These calculated values have been blurred a little, so none is exact.

If you need the segregation energy (from the interior of AlN) for arsenic substituted for nitrogen at the interface of AlN grown on GaN(0001) (incorporated dose: 2.85x10^14 at/cm2), approximate hybrid DFT (HSE06) gives -1.4 eV.
The approximate hybrid DFT (HSE06) data give the segregation energy (from the interior of In0.5Al0.5As) for carbon substituted for arsenic at the interface of In₀.₅Al₀.₅As grown on In₀.₅Ga₀.₅As(001) (incorporated dose: 1.44x10^14 at/cm2) as -0.09 eV.
For the segregation energy (from the interior of In0.5Al0.5As) of substitutional Bi on the As or P site at the In₀.₅Al₀.₅As/InP(001) heterointerface (incorporated dose: 1.43x10^14 at/cm2), approximate DFT (r2SCAN) yields -0.10 eV.
The entry for Se replacing Ge or Si at the interface between Ge and the Si(110) substrate (incorporated dose: 1.59x10^14 at/cm2) records the approximate DFT (r2SCAN) segregation energy (from the interior of Ge) as 0.06 eV.
If approximate DFT (r2SCAN) is used for substitutional Cd on the Ga or In site at the In₀.₂₅Ga₀.₇₅As/GaAs(001) heterointerface (incorporated dose: 1.56x10^14 at/cm2), the resulting segregation energy (from the interior of In0.25Ga0.75As) is 0.03 eV.
System: B substituting for Al, Ga or In at the In₀.₅Al₀.₅As/In₀.₅Ga₀.₅As(001) interface (incorporated dose: 0.72x10^14 at/cm2); functional: approximate DFT (r2SCAN); segregation energy (from the interior of In0.5Al0.5As): about -0.1 eV.
For reference, the approximate DFT (r2SCAN) segregation energy (from the interior of Si) for In replacing Ge or Si at the interface between Ge and the Si(001) substrate (incorporated dose: 1.69x10^14 at/cm2) is about -0.6 eV.
If you need the segregation energy (from the interior of Al0.25Ga0.75N) for substitutional Be on the Al or Ga site at the Al₀.₂₅Ga₀.₇₅N/GaN(0001) heterointerface (incorporated dose: 2.85x10^14 at/cm2), approximate DFT (r2SCAN) gives about -0.06 eV.
Next is oxygen substituted for nitrogen at the interface of In₀.₂₅Ga₀.₇₅N grown on GaN(0001) (incorporated dose: 2.85x10^14 at/cm2), where approximate DFT (r2SCAN) puts the segregation energy (from the interior of GaN) at about -0.5 eV.
When substitutional B on the Al or Ga site at the Al₀.₂₅Ga₀.₇₅As/GaAs(001) heterointerface (incorporated dose: 1.56x10^14 at/cm2) is treated with approximate hybrid DFT (HSE06), the segregation energy (from the interior of Al0.25Ga0.75As) is -0.03 eV.
For In replacing Ge or Si at the interface between Ge and the Si(110) substrate (incorporated dose: 1.59x10^14 at/cm2), the segregation energy (from the interior of Ge) expected from approximate DFT (r2SCAN) is about -0.02 eV.
With the approximate DFT (r2SCAN) functional, the segregation energy (from the interior of Si0.5Ge0.5) for the Si₀.₅Ge₀.₅/Si(111) heterostructure with an interfacial Ge or Si atom replaced by Sb (incorporated dose: 1.95x10^14 at/cm2) (remark: the alloy is an ordered stand-in) works out to -0.10 eV.
The approximate DFT (r2SCAN) value of the segregation energy (from the interior of In0.5Ga0.5As) for substitutional Si on the Ga or In site at the In₀.₅Ga₀.₅As/InP(001) heterointerface (incorporated dose: 1.43x10^14 at/cm2) (remark: another sort of site lies lower) is 0.05 eV.
Note that the approximate DFT (r2SCAN) segregation energy (from the interior of Si) for the Si₀.₇₅Ge₀.₂₅/Si(110) heterostructure with an interfacial Ge or Si atom replaced by C (incorporated dose: 0.6x10^14 at/cm2) (remark: the alloy is an ordered stand-in) is about -0.1 eV.
Modelling B substituting for Al, Ga or In at the In₀.₅Al₀.₅P/In₀.₅Ga₀.₅P(001) interface (incorporated dose: 1.55x10^14 at/cm2) with approximate hybrid DFT (HSE06), one finds that the segregation energy (from the interior of In0.5Al0.5P) is about -0.14 eV.
